{"formula": "P4/nmm LaCuOSe(102) with a F-43m BeSe(110) overlayer", "xc": "ML-r2SCAN+rVV10 with HSE06 band edges", "hole barrier from the film into the substrate [eV]": -1.0}
{"formula": "I-42d CuInSe2(101) with a P213 FeSi(100) overlayer", "xc": "ML-r2SCAN+rVV10 with HSE06 band edges", "hole barrier from the film into the substrate [eV]": 0.0}
{"formula": "Fd-3m Si(110) with a R-3m Bi2Te2Se(0001) overlayer, lattice match 3", "xc": "ML-r2SCAN+rVV10 with HSE06 band edges", "hole barrier from the film into the substrate [eV]": -0.2}
{"formula": "Fm-3m MgO(100) with a P-4m2 AlGaAs2(112) [zincblende (110)] overlayer", "xc": "ML-r2SCAN+rVV10 with HSE06 band edges", "hole barrier from the film into the substrate [eV]": 2.3}